formula  symmetry  functional  mean sound speed [km/s]
AlNb  P4/mmm  ML-r²SCAN  3.58
SbTe5Y6  C2/m  ML-r2SCAN+rVV10  2.46
Sc8La3OCu3  R-3m  ML-r²SCAN  2.77
InMgSb  P1  ML-r2SCAN+rVV10  1.86
Co12Nd2Pb7  P-6  ML-r²SCAN  1.91
Pt4Si  Ccce  ML-r²SCAN  2.05
As2PSr  P-1  ML-r²SCAN  2.59
CGd7I12  R3  ML-r2SCAN+rVV10  1.74